These calculated values have been blurred a little, so none is exact

approximate HSE gives interstitial Ge (Ge$_{\mathrm{i}}$) diffusion in 4H-CSi [P6$_{3}$mc, no. 186] (q = +2) a (0 0 1) in-plane migration barrier of 2.2 eV.
approximate HSE predicts that Al replacing Zr neighboring Cl replacing O (AlZr–ClO) in monoclinic O$_{2}$Zr [P2$_{1}$/c, no. 14] has an E$_{b}$ (energy cost of separating the pair) for (Al$_{\mathrm{Zr}}$–Cl$_{\mathrm{O}}$)$^{0}$ from Al$_{\mathrm{Zr}}^{-}$ + Cl$_{\mathrm{O}}^{+}$ of 1.8 eV.
approximate HSE predicts that Ca replacing Ga neighboring S replacing N (CaGa–SN) in hexagonal GaN has a (+/0) charge transition level above the VBM of 0.18 eV.
approximate HSE gives Al replacing Zr neighboring W replacing Hf (AlZr–WHf) in HfO$_{4}$Zr [Pc, no. 7] (ordered mixed crystal) an E$_{b}$ (energy cost of separating the pair) for (Al$_{\mathrm{Zr}}$–W$_{\mathrm{Hf}}$)$^{+}$ from Al$_{\mathrm{Zr}}^{-}$ + W$_{\mathrm{Hf}}^{2+}$ of 0.65 eV.
approximate HSE gives interstitial O in HfO2 [Pca21] (remark: the host may rearrange around O_i(+2)) a (2+/0) charge transition level above the VBM of 1.11 eV.
approximate HSE predicts that Ge replacing Si neighboring N replacing O (GeSi–NO) in α-quartz O$_{2}$Si has an E$_{b}$ (energy cost of separating the pair) for (Ge$_{\mathrm{Si}}$–N$_{\mathrm{O}}$)$^{0}$ from Ge$_{\mathrm{Si}}^{0}$ + N$_{\mathrm{O}}^{0}$ of 0.5 eV.
approximate HSE predicts that an interstitial H atom neighboring the O self-interstitial (H$_{\mathrm{i}}$–O$_{\mathrm{i}}$) in A-La$_{2}$O$_{3}$ has a (+/-) charge transition level above the VBM of 1.69 eV.
approximate HSE predicts that Mg replacing Al neighboring Zn replacing Al (MgAl–ZnAl) in alpha-Al$_{2}$O$_{3}$ has an E$_{b}$ (energy cost of separating the pair) for E$_{F}$ at the VBM of 0.4 eV.